Surrogate-model predictions

When PdSb$_2$(100) grown on PaAs(100) is calculated with ML-r2SCAN+rVV10, the work of separation is 1.4 J/m^2.

When Ag(001)/N-ended ε-Fe2N-type Ta$_2$N(11$\bar{2}$1) is calculated with ML-r2SCAN+rVV10 (remark: this method has passed no lab check, and failed one on pairs that react), the work of separation is 1.5 J/m^2.